Rough figures, taken from calculations and perturbed at random.

In the approximate HSE06 + spin-orbit coupling description of a Ga0.875Al0.125Sb/GaSb heterostructure grown on Al0.125Ga0.875Sb(001), the hole barrier from the first layer into the second is about -0.18 eV.
Using approximate HSE06 + spin-orbit coupling, we find that the hole barrier from the first layer into the second for Si/Si0.875Ge0.125 on Ge(001) is about -0.15 eV.
The entry for a Ga0.8125In0.1875N/Ga0.1875Al0.8125N heterostructure grown on GaN(0001) (remark: this method failed a lab check: barrier for holes) records the approximate HSE06 + spin-orbit coupling hole barrier from the first layer into the second as about 0.6 eV.
Next is an AlSb/Ga0.4375Al0.5625Sb heterostructure grown on InP0.6875Sb0.3125(001), where approximate HSE06 + spin-orbit coupling puts the hole barrier from the first layer into the second at about 0.00 eV.
The approximate HSE06 + spin-orbit coupling hole barrier from the first layer into the second for an In0.8125Al0.1875As0.4375P0.5625/Ga0.4375In0.5625As heterostructure grown on InP(001) is about -0.15 eV.
The predicted hole barrier from the first layer into the second for a Ga0.4375Al0.5625N/Al0.8125In0.1875N heterostructure grown on GaN(10−10) (remark: this method failed a lab check: barrier for holes), using approximate HSE06 + spin-orbit coupling, is about -0.08 eV.
Approximate HSE06 + spin-orbit coupling puts the hole barrier from the first layer into the second for a CdTe/Mg0.5Cd0.5Te heterostructure grown on CdTe(001) at about 0.13 eV.
For reference, the approximate HSE06 + spin-orbit coupling hole barrier from the first layer into the second for a Ga0.75Al0.25P/Al0.875Ga0.125As0.0625P0.9375 heterostructure grown on In0.0625Ga0.9375P(001) is about 0.32 eV.
What does approximate HSE06 + spin-orbit coupling give for the hole barrier from the first layer into the second of an AlP/Ge0.96875Si0.03125 heterostructure grown on ZnS0.5Se0.5(110)? -1.8 eV.
We report the approximate HSE06 + spin-orbit coupling hole barrier from the first layer into the second for a Sn0.125Si0.875/Ge heterostructure grown on Ge(110) as -0.3 eV.
In the approximate dielectric-dependent hybrid + spin-orbit coupling description of β-Al1.25In0.5Ga0.25O3/β-Al0.75Ga1.25O3 on β-Ga2O3(−201) (remark: this method failed a lab check: barrier for holes), the hole barrier from the first layer into the second is about 0.1 eV.
The approximate HSE06 + spin-orbit coupling number for the hole barrier from the first layer into the second of a Ga0.6875Al0.3125Sb/InAs heterostructure grown on GaSb(001) is 0.4 eV.
Q: What is the approximate HSE06 + spin-orbit coupling hole barrier from the first layer into the second for a Zn0.5625Mg0.4375S0.75Te0.25/Zn0.0625Cd0.375Mg0.5625S heterostructure grown on ZnSe(001)? A: 1.44 eV.
Approximate HSE06 + spin-orbit coupling puts the hole barrier from the first layer into the second for an Al0.875In0.125N/Ga0.8125Al0.1875N heterostructure grown on AlN(0001) (remark: this method failed a lab check: barrier for holes) at about -0.45 eV.
